Rough figures, taken from calculations and perturbed at random.

This section concerns GaGeTe on PtSeS, whose electron barrier from the lower sheet into the upper in approximate r2SCAN+rVV10 with HSE06 band edges is 0.9 eV.
For a bilayer with PtTeS on top of CdPSe3, the electron barrier from the lower sheet into the upper at the approximate r2SCAN+rVV10 with HSE06 band edges level of theory is -0.99 eV.
Question: For C on O's site next to a vacancy of O in β-Ga2O3 (C2/m), what is the metastable transition level above valence band (0/-1) in approximate r2SCAN? Answer: 2.4 eV.
[approximate r2SCAN+rVV10] The work of separation for Fm-3m Ac(110) on Pnma YScO3(001) (remark: this method failed a lab check: work of separation) is about 1.17 J/m².
For the electron barrier from the lower sheet into the upper of MoSeTe on BiI3, approximate r2SCAN+rVV10 with HSE06 band edges yields about 1.6 eV.
In approximate HSE06, the migration barrier (along [0 0 1]) associated with interstitial Fe (Fe_{i}) diffusion in zircon-type O4SiZr (neutral, unpaired electrons: 2) is 0.13 eV.
Result for Sn for Si in plane 1 (site 2, with 1 Ti, 2 Ge and 2 Si as neighbours) at a contact of amorphous Ti0.33(Si,Ge)0.67 on Si0.5Ge0.5, sample 2, approximate HSE06 with spin–orbit coupling level, shift of the electron barrier: about -0.2 eV.
Within the approximate HSE06 with spin–orbit coupling approximation, the segregation energy from the bulk for the selenium impurity in a cavity of the amorphous Ti0.62(Si,Ge)0.38 overlayer at its contact with the Si0.5Ge0.5 substrate (site 1, neighbouring 4 Ti, 2 Ge and 1 Si, sample 4) takes the value about -2.05 eV.
Our approximate HSE06 estimate of the migration barrier (in all three dimensions) for F migration by the interstitial mechanism in LiTaO3 (R3c, rhombohedral, charge +1) (remark: The r2SCAN search in 80 sites also met a path whose top is at only about 2.2 eV; At the highest saddle the closed shell isn't the lowest electronic state) is about 3.20 eV.
We consider the (F_{O} + V_{O}) complex in sinoite (N2OSi2), for which the approximate HSE06 transition level above valence band (+3/+1) is about 0.71 eV.
If you need the work of separation for tetragonal ZrSiS(001) on cubic LaNi2(100), approximate r2SCAN+rVV10 gives 1.40 J/m².
The partition energy (inside Ge less inside Si) obtained with approximate r2SCAN for B substituting for Ge or Si at the Ge/Si(001) heterointerface (2D concentration of 1.69×10¹⁴ atoms per cm²) is about -0.46 eV.
Result for the ZnSe–HgZnSe (Hg content 12.5%) heterointerface, coherently strained to (110)-oriented ZnSe, approximate HSE06 with spin–orbit coupling level, hole barrier from the first layer into the second: -0.12 eV.
For the Si0.5Ge0.5/Si(110) heterojunction with Mg on an interfacial Ge or Si site (2D concentration of 1.19×10¹⁴ atoms per cm²) (remark: another sort of site lies lower; the alloy is an ordered stand-in), the energy relative to the main interface site (in place of Si, in the interior of Si0.5Ge0.5) expected from approximate r2SCAN is -0.05 eV.
